Estimates for ideal, clean interfaces

According to ML-r²SCAN+rVV10, triclinic HfZrO$_4$(101) [baddeleyite (-101)] on a β-BaO$_2$H$_2$(001) substrate has a work of separation of 1.5 J/m². According to ML-r²SCAN+rVV10, cubic LuPd(100) on a cubic LaZn(100) substrate has a work of separation of 2.6 J/m². According to ML-r²SCAN+rVV10, P63/mmc Ti2InN(0001) on P6/mmm CoSn(10-10) has a work of separation of 4.3 J/m².